# Properties predicted by machine learning (not simulated directly)

According to ML-r²SCAN+U, orthorhombic Ca2CrO4 [Pna2_1] has a Young's modulus of 117 GPa.
According to ML-r²SCAN, orthorhombic Mn3Co8Sn4W [Cmmm] has a spin polarisation at Fermi level of 74 %.